Wherever a method is named below, the value is a machine-learned estimate of what it would give, not a calculation or measurement. Some random noise has been added.

According to ML-HSE06, the binding energy (drop in energy from two distant neutral defects to one neutral pair) for monolayer MoTe2 in which the V_Mo defect has captured an added O atom on top of the layer equals 1.2 eV.
With the ML-HSE06 functional, the defect-pair binding energy (all species neutral, positive for attraction) for one Ti atom in place of a host In atom immediately neighbouring the F_As substitutional defect in InGaAs2 works out to 0.3 eV.
What does ML-HSE06 give for the neutral-pair binding energy of a single Fe atom replacing W and one B atom adsorbed on the sheet side by side in monolayer WS2? about 3.47 eV.
The binding energy (energy released when two neutral defects form a neutral pair) obtained with ML-HSE06 for the first-neighbour pair formed by the Ag_Si substitutional defect and a vacancy left by a missing C atom in 3C-SiC is about 4.7 eV.
Checked the ML-HSE06 defect-pair binding energy (all species neutral, positive for attraction) for an added S atom on top of the layer immediately neighbouring a single Nb adatom in monolayer MoSe2 and got 2.6 eV.
If you need the defect-pair binding energy for a single Ge vacancy and Sc at a site normally held by Ge on neighbouring sites in rutile GeO2 (remark: all defects neutral), ML-HSE06 gives -0.29 eV.
For the neutral-pair binding energy for a pair of adjacent defects in tetragonal SrTiO3 comprising substitutional As on the O site and a single H atom replacing O, the ML-HSE06 value is 0.8 eV.
The ML-HSE06 result for the pair binding strength (energy by which the neutral pair lies below its separate neutral constituents) of the Zr interstitial paired with one Te atom in place of a host O atom at nearest-neighbour distance in polar orthorhombic HfO2 is 0.5 eV.
ML-HSE06 binding energy (neutral pair relative to its separate neutral parts, positive if bound) for the first-neighbour pair formed by one Ag atom in an interstitial position and H at an interstitial site in CaF2 (Fm-3m): 0.10 eV.
At the ML-HSE06 level, the complex binding energy (sum of the two neutral formation energies minus that of the neutral pair) for the nearest-neighbour configuration of As at a site normally held by N and the S_N substitutional defect in BN (P63/mmc) is 1.0 eV.
This section concerns the S_O substitutional defect and Co on the Ga sublattice side by side in InGaZnO4, whose neutral complex binding energy in ML-HSE06 is 0.7 eV.
Checked the ML-HSE06 binding energy for a pair of adjacent defects in GaP (F-43m) comprising a single Ge atom replacing Ga and a vacant P site (remark: all defects neutral) and got about 1.3 eV.
In the ML-HSE06 description of the nearest-neighbour pair of the B_i defect and one O atom in place of a host P atom in GaP (F-43m), the complex binding energy (sum of the two neutral formation energies minus that of the neutral pair) is about 3.23 eV.
We consider Be at a site normally held by Ti as a nearest neighbour of vanadium at a site normally held by Ti in anatase TiO2, for which the ML-HSE06 pair binding energy (neutral charge states, negative if unbound) is about 3.0 eV.
Q: What is the ML-HSE06 pair stabilization energy (energy saved by combining two neutral defects into a neutral complex) for the Re-on-Ga substitution directly beside substitutional F on the N site in GaN? A: 0.4 eV.
The predicted defect binding energy (pair and separate parts all uncharged, positive means bound) for the V_O defect paired with the P-on-O substitution at nearest-neighbour distance in rutile SnO2, using ML-HSE06, is about 2.2 eV.
We consider HfZrO4 (Pc) containing the C interstitial and Ge occupying one Hf site as nearest neighbours, for which the ML-HSE06 pair stabilization energy (energy saved by combining two neutral defects into a neutral complex) is 2.4 eV.
The short answer is that the ML-HSE06 binding energy (energy released when two neutral defects form a neutral pair) for a pair of adjacent defects in BN (F-43m) comprising an extra Pd atom between lattice sites and substitutional Co on the B site is about 2.8 eV.
